Predictions of a model fitted to DFT (not calculations):

Compound & Method & Remark & Result \\
\hline
melt-quenched amorphous As$_{24}$Sb$_{13}$Te$_{63}$ & ML-r²SCAN+D3 & a learned potential made the glass & predicted E$_g$ excluding tail states 0.94 eV \\
melt-quenched amorphous Ge$_{17}$Se$_{71}$Te$_{12}$ & ML-r²SCAN+D3 & a learned potential made the glass & predicted E$_g$ excluding tail states 1.54 eV \\
melt-quenched amorphous Sb$_9$Si$_{24}$Te$_{67}$ & ML-HSE06 hybrid DFT & a learned potential made the glass & predicted E$_g$ excluding tail states 1.65 eV \\
amorphous Li69La15Y10Si6 oxide & ML-HSE06 hybrid DFT & a learned potential made the glass & predicted band gap (tail states included) 4.70 eV \\
melt-quenched amorphous Mg$_{0.51}$Si$_{0.43}$Ta$_{0.06}$O$_x$N$_y$ (N/(N+O) = 0.25) & ML-HSE06 hybrid DFT & a learned potential made the glass & predicted band gap (tail states included) 4.24 eV \\
melt-quenched amorphous As$_{13}$Ga$_{14}$S$_{62}$Se$_{11}$ & ML-HSE06 hybrid DFT & a learned potential made the glass & predicted E$_g$ excluding tail states 2.22 eV \\
melt-quenched amorphous Si$_{0.41}$La$_{0.41}$Sc$_{0.18}$O$_x$N$_y$ (N/(N+O) = 0.2) & ML-HSE06 hybrid DFT & a learned potential made the glass & predicted band gap (tail states included) 4.36 eV \\
amorphous Sc58Si42 oxynitride with 28% N & ML-r2SCAN meta-GGA & a learned potential made the glass & predicted band gap (tail states included) 3.18 eV \\
melt-quenched amorphous Si$_{0.43}$La$_{0.3}$Y$_{0.27}$O$_x$N$_y$ (N/(N+O) = 0.35) & ML-r2SCAN meta-GGA & a learned potential made the glass & predicted band gap (tail states included) 3.13 eV \\
melt-quenched amorphous Sr$_{0.51}$Si$_{0.36}$Ta$_{0.13}$O$_{1.555}$ & ML-HSE06 hybrid DFT & a learned potential made the glass & predicted band gap (tail states included) 5.22 eV \\
melt-quenched amorphous Si$_{0.61}$Ta$_{0.25}$Mg$_{0.14}$O$_{1.985}$ & ML-HSE06 hybrid DFT & a learned potential made the glass & predicted band gap (tail states included) 5.01 eV \\
melt-quenched amorphous Al$_{0.61}$Si$_{0.25}$La$_{0.14}$O$_{1.625}$ & ML-HSE06 hybrid DFT & a learned potential made the glass & predicted band gap (tail states included) 5.50 eV \\
melt-quenched amorphous As$_{22}$Se$_{31}$Te$_{26}$Ti$_{21}$ & ML-r²SCAN+D3 & a learned potential made the glass & predicted E$_g$ excluding tail states 1.27 eV \\
amorphous Sb77Ta23 oxynitride with 19% N & ML-r2SCAN meta-GGA & a learned potential made the glass & predicted band gap (tail states included) 2.35 eV \\
glassy Al$_{2}$O$_{3}$–Y$_{2}$O$_{3}$–SiO$_{2}$–Sc$_{2}$O$_{3}$ (72.6 mol% Al$_{2}$O$_{3}$, 13.2 mol% Y$_{2}$O$_{3}$, 11.3 mol% SiO$_{2}$, 2.8 mol% Sc$_{2}$O$_{3}$) & ML-r2SCAN meta-GGA & a learned potential made the glass & predicted band gap (tail states included) 4.27 eV \\
melt-quenched amorphous As$_{17}$Ga$_{34}$Se$_{49}$ & ML-HSE06 hybrid DFT & a learned potential made the glass & predicted E$_g$ excluding tail states 2.36 eV \\
melt-quenched amorphous Ta$_{0.51}$Si$_{0.49}$O$_x$N$_y$ (N/(N+O) = 0.21) & ML-HSE06 hybrid DFT & a learned potential made the glass & predicted band gap (tail states included) 3.52 eV \\
melt-quenched amorphous Ge$_{26}$Sb$_{10}$Se$_{37}$Te$_{27}$ & ML-r²SCAN+D3 & a learned potential made the glass & predicted E$_g$ excluding tail states 1.26 eV \\
melt-quenched amorphous Al$_{0.38}$Ga$_{0.33}$Ta$_{0.29}$O$_x$N$_y$ (N/(N+O) = 0.32) & ML-HSE06 hybrid DFT & a learned potential made the glass & predicted band gap (tail states included) 3.66 eV \\
melt-quenched amorphous Al$_{0.44}$Si$_{0.4}$Ta$_{0.16}$O$_x$N$_y$ (N/(N+O) = 0.39) & ML-HSE06 hybrid DFT & a learned potential made the glass & predicted band gap (tail states included) 3.67 eV \\
melt-quenched amorphous Si$_{0.74}$Sc$_{0.18}$Ti$_{0.08}$O$_{1.91}$ & ML-HSE06 hybrid DFT & a learned potential made the glass & predicted band gap (tail states included) 4.96 eV \\
melt-quenched amorphous Si$_{0.7}$Al$_{0.25}$Mg$_{0.05}$O$_{1.825}$ & ML-HSE06 hybrid DFT & a learned potential made the glass & predicted band gap (tail states included) 5.88 eV \\
amorphous Si74Ta21Y5 oxide & ML-HSE06 hybrid DFT & a learned potential made the glass & predicted band gap (tail states included) 5.30 eV \\
melt-quenched amorphous Si$_{0.69}$Ta$_{0.31}$O$_{2.155}$ & ML-r2SCAN meta-GGA & a learned potential made the glass & predicted band gap (tail states included) 4.17 eV \\
melt-quenched amorphous Y$_{0.56}$La$_{0.24}$Si$_{0.2}$O$_{1.6}$ & ML-r2SCAN meta-GGA & a learned potential made the glass & predicted band gap (tail states included) 4.23 eV \\
melt-quenched amorphous As$_{28}$Ge$_{14}$Se$_{35}$Te$_{23}$ & ML-HSE06 hybrid DFT & a learned potential made the glass & predicted E$_g$ excluding tail states 1.80 eV \\
amorphous Ge25Sb8As6Se44Te17 & ML-HSE06 hybrid DFT & a learned potential made the glass & predicted E$_g$ excluding tail states 1.79 eV \\
melt-quenched amorphous Si$_{0.8}$Al$_{0.11}$Sc$_{0.09}$O$_{1.9}$ & ML-HSE06 hybrid DFT & a learned potential made the glass & predicted band gap (tail states included) 5.91 eV \\
amorphous Ga15Sb20S65 & ML-HSE06 hybrid DFT & a learned potential made the glass & predicted E$_g$ excluding tail states 2.20 eV \\
amorphous As84Al16 oxynitride with 9% N & ML-HSE06 hybrid DFT & a learned potential made the glass & predicted band gap (tail states included) 3.97 eV \\
amorphous Te22Ga78 & ML-r²SCAN+D3 & a learned potential made the glass & predicted E$_g$ excluding tail states 1.47 eV \\
amorphous Al83Ta10Ti7 oxide & ML-r2SCAN meta-GGA & a learned potential made the glass & predicted band gap (tail states included) 3.36 eV \\